These notes report only estimates from a machine-learned model of what the named methods would give, not calculations or measurements. Some random noise has been added.

The ML-estimated hybrid DFT (HSE06) functional places the association energy for neutral defects (isolated defects minus complex) for Bi on O's site next to interstitial F in monoclinic ZrO2 (P21/c) at about 1.7 eV.
Evaluating the binding energy (positive if they attract) (between neutral defects) for an As–Na defect pair (As_Ca–Na_i) in fluorite CaF2 with ML-estimated hybrid DFT (HSE06) gives about 1.2 eV.
With ML-estimated hybrid DFT (HSE06), the association energy (neutral pair from neutral constituents, positive = bound) for a Sc–N defect pair (Scᵢ–N(O)) in monoclinic HfO₂ (P2₁/c) is 4.41 eV.
In the case of the Cu-Al pair (Cu$_\text{La}$–Al$_\text{i}$) in rhombohedral LaAlO$_{3}$ (R-3c, No. 167), the binding energy (positive if they attract) (between neutral defects) from ML-estimated hybrid DFT (HSE06) is about 8.54 eV.
[ML-estimated hybrid DFT (HSE06)] The E_bind for neutral defects (> 0 is attractive) for Sb_{Ti}-Pd_{i} in rutile TiO2 is -0.1 eV.
The ML-estimated hybrid DFT (HSE06) binding energy (positive if they attract) (between neutral defects) for a complex of an interstitial hydrogen atom and the carbon self-interstitial in zincblende SiC is about 2.3 eV.
For the binding energy (neutral defects, positive = bound) of a zinc–calcium defect pair (Znᵢ–Ca_Mo) in molybdenite (MoS₂) (P6₃/mmc), ML-estimated hybrid DFT (HSE06) yields about 1.86 eV.
For the association energy (neutral pair from neutral constituents, energy cost of separating the pair) for a Te–Au defect pair (TeC–AuC) in diamond (carbon), the ML-estimated hybrid DFT (HSE06) value is 2.20 eV.
For a cobalt-for-lanthanum substitution complexed with a lanthanum vacancy in hexagonal La2O3, we find the ML-estimated hybrid DFT (HSE06) binding energy E_b (neutral pair from neutral constituents, positive means attraction) to be -0.2 eV.
Our ML-estimated hybrid DFT (HSE06) estimate of the binding energy (positive if they attract) (between neutral defects) for a pair made of the zinc interstitial and lithium on the aluminum site (Zn$_{\mathrm{i}}$–Li$_{\mathrm{Al}}$) in wurtzite AlN (#186) is 7.43 eV.
The ML-estimated hybrid DFT (HSE06) number for the association energy (energy released on pairing, with all species neutral) of a vacant Se site adjacent to one Cr atom adsorbed on the sheet in monolayer MoSe2 is 1.79 eV.
With the ML-estimated hybrid DFT (HSE06) functional, the binding energy (positive if they attract) (between neutral defects) for the O-H pair (O_i–H_i) in B1 magnesium oxide works out to about 4.8 eV.
The binding energy (positive if they attract) (between neutral defects) for a complex of a substitutional Be impurity at the Zn site and a substitutional Zr impurity at the Zn site in zinc-blende ZnSe, according to ML-estimated hybrid DFT (HSE06), is 0.71 eV.
The short answer is that the ML-estimated hybrid DFT (HSE06) E<sub>bind</sub> (neutral defects, > 0 is attractive) for a nearest-neighbor Hf<sub>W</sub>–Ag<sub>i</sub> pair in 2H-WSe<sub>2</sub> is 1.51 eV.
Question: For C_O–Tiᵢ in anatase TiO₂, what is the binding energy for neutral defects (> 0 is attractive) in ML-estimated hybrid DFT (HSE06)? Answer: about 4.30 eV.
For a nearest-neighbor P_{O}–Zn_{Ti} pair in anatase TiO2 (I41/amd), the ML-estimated hybrid DFT (HSE06) binding energy (energy released on pairing) for neutral pair from neutral constituents is 2.4 eV.
Estimated binding energy of the complex (neutral defects, > 0 is attractive) for substitutional Se on the Sb site paired with substitutional Mn on the Ga site in zinc-blende GaSb (F-43m, cubic) (ML-estimated hybrid DFT (HSE06)): 0.8 eV.
For reference, the ML-estimated hybrid DFT (HSE06) binding energy (positive if they attract) (between neutral defects) for interstitial Ni next to interstitial Ti in ZnTe (F-43m) is 1.1 eV.
